Properties predicted by machine learning for materials that may not exist:

Within ML-r²SCAN+rVV10, cesium gold telluride (CsAu2Te3) (space group Cmcm, orthorhombic) is found to have a heat of formation of -0.39 eV atom⁻¹. potassium magnesium fluoride (110) (cubic perovskite type) with a rhenium(0001) overlayer was studied in ML-r²SCAN+rVV10 with HSE06 band edges, where its Schottky barrier height for electrons equals 3.45 eV. The (001) surface of lutetium nickel oxide (Lu2NiO4) (space group Pnma, orthorhombic) (from the bulk band edges) was studied in ML-r²SCAN+U, where its ionization energy equals 5.75 eV. Po on Zn's site in ZnPo (space group I-4m2) was studied in ML-DD-RSH-CAM (remark: further charges may be stable), where its acceptor ionization energy (-/0) equals 0.88 eV.